Crystal, Method, Interface energy per unit area [J/m2]
Pt3Ga deposited on GaN(000-1), ML-DFT-r2SCAN, 0.84
TiCu deposited on AlGaAs2(110), ML-DFT-r2SCAN, 0.10